Estimates, from a fitted model

ML-estimated bandgap [eV]
NiBaSi₂O₆, 4.25
Na₄SiSe₃.₆S₀.₄, 2.94
K₁.₈₄Rb₀.₁₆S, 2.42
CeMg3P3, 0.89
AsF₈K₃, 6.63
NaSnHf₀.₀₅As₀.₉₅S₄, 2.14
Ca₂BaP₂, 2.16
Nb₄Na₂S₄O₁₉, 3.46